Cu2InAlSe4 in I-4, neutral Se vacancy / ML-r²SCAN / change of the net moment by a vacancy: 0.001 μB